ML estimates

Task: estimate the ML-r²SCAN+rVV10 result for a-Al0.51K0.27Si0.17Sr0.05O1.29 (remark: a learned potential made the glass).
Answer: formation energy per atom -3.0 eV atom⁻¹

Task: estimate the ML-RPBE result for Sc2Nb2C3 (10-17) in R-3m.
Answer: energy of adsorption of COOH (GGA-RPBE) -2.2 eV

Task: estimate the ML-r²SCAN+rVV10 result for LSO in C2/c.
Answer: E_form -3.7 eV atom⁻¹

Task: estimate the ML-r2SCAN result for a Pt3Zr/a-ZrO2 gate stack (remark: a learned potential made the glass).
Answer: work of separation with slabs frozen at the interface geometry 2.3 J m⁻²

Q: What does ML-r2SCAN give for the (102) surface of Ca2Rh2BiSbH2 in P4mm?
A: The specific surface energy is 0.7 J m⁻².

Q: What does ML-HSE06 give for Y6MnGe2S14 in P3?
A: The estimated E_g is 2.7 eV.

Q: What does ML-r2SCAN give for CsSiF5 in Imm2?
A: The m_e* is 0.6 m₀.

Task: estimate the ML-r2SCAN result for a stack with a mixed oxide of tungsten (75%) and magnesium (25%) between amorphous SiO2 and amorphous HfO2 (remark: a learned potential made the glass; this method failed a lab check; the HfO2 is largely crystalline).
Answer: ΔV_T -0.19 V

Q: What does ML-PBEsol give for Zr3Cu5 in R-3m?
A: The K_0 is 134 GPa.

Task: estimate the ML-r²SCAN+rVV10 result for the Hg–S exchange defect in mercury sulfide in C2/c (charge: 0).
Answer: site-exchange energy for two neighboring atoms 2.5 eV

Q: What does ML-HSE06 give for Ca3MnBr8 in R-3m?
A: The estimated E_g is 4.8 eV.

Q: What does ML-r2SCAN give for Ba3SrSb2O9 in P-1?
A: The Tr(κ_L)/3 of the isotopically pure material at 300 K (BTE, r2SCAN functional) is 0.8 W/(m·K).

Task: estimate the ML-r²SCAN with HSE06 band edges result for a N substitutional on S in ZnSc2S4 in Fd-3m (remark: further charges may be stable).
Answer: (+1/0) level relative to the valence band maximum 0.3 eV

Task: estimate the ML-r2SCAN result for Er2P4Ni (102) in Immm.
Answer: workfunction 4.2 eV

Task: estimate the ML-r²SCAN+U+rVV10 result for Cs2UTlWCl4F8 in P-1.
Answer: hole effective mass 22 m₀

Task: estimate the ML-r2SCAN result for Ca5Ga2P6 in Pbam.
Answer: ε(0) 16

Q: What does ML-r2SCAN give for Mg2Al3Zn4Co3Os6 (231) in I4/m?
A: The workfunction is 4.5 eV.

Task: estimate the ML-r2SCAN result for FeCoSi (121) in Pnma.
Answer: workfunction 4.8 eV

Q: What does an ML model of the study of a defect (r²SCAN, against HSE06's band edges) give for a Sb substitutional on Ge in zinc germanate in I-42d (remark: further charges may be stable)?
A: The defect formation energy (DFE) with E_F at the center of the band gap, under defect-favoring growth conditions is 0.2 eV.

Task: estimate the ML-r²SCAN+rVV10 result for GaSiPO in P3m1.
Answer: m_e* 0.4 m₀

Task: estimate the ML-HSE06 result for KNTeO3F4 in P-1.
Answer: estimated E_g 5.0 eV

Task: estimate the ML-r²SCAN+rVV10 with HSE06 band edges result for Ta(110) bonded to In2O3(0001) (corundum type).
Answer: Schottky barrier to the conduction band -0.7 eV

Q: What does ML-r²SCAN+U give for CaMn4Ge5O15 (001) in P-1?
A: The specific surface energy is 0.9 J m⁻².

Task: estimate the ML-r²SCAN+rVV10 result for Pb(001) bonded to rhenium trioxide-structured ReO3(110) (remark: this method failed a lab check).
Answer: reversible work per unit area to separate the interface into two free surfaces 0.6 J m⁻²

Q: What does ML-RPBE give for Ru3SnZnGa3 (11-20) in R-3m?
A: The DFT (RPBE) adsorption energy for H* is -0.3 eV.

Q: What does ML-r2SCAN give for a-SiYAlTiOxNy (Si:Y:Al:Ti = 44:33:18:5, O:N = 84:16) (remark: a learned potential made the glass)?
A: The formation energy per atom is -3.0 eV atom⁻¹.

Task: estimate the ML-r2SCAN result for amorphous SiO2/HfO2 with an oxide layer of 50% Ba and 50% Yb (remark: a learned potential made the glass; this method failed a lab check; the HfO2 is largely crystalline).
Answer: ΔV_T -0.92 V

Task: estimate the ML-r2SCAN result for Sr2Tm2Mg3Ag3As8 in Amm2.
Answer: plasma frequency ω_p 3.6 eV

Task: estimate the ML-r2SCAN result for TiAu6In2 in C2/m.
Answer: estimated E_g 0.0 eV

Task: estimate the ML model of a dielectric-dependent hybrid+SOC result for LaInO3/SrZrO3 on La0.5Y0.5AlO3(001) (remark: this method failed a lab check).
Answer: conduction band discontinuity ΔE_c (positive if higher in SrZrO3) 0.1 eV

Q: What does ML-HSE06+SOC give for In0.375Ga0.625As0.8125Sb0.1875/In0.5625Al0.0625Ga0.375As0.5Sb0.5 on InP(001) (remark: this method failed a lab check)?
A: The conduction band discontinuity ΔE_c (positive if higher in In0.5625Al0.0625Ga0.375As0.5Sb0.5) is 0.2 eV.

Q: What does ML-HSE06 give for SeSb2 in C2/m?
A: The estimated E_g is 0.0 eV.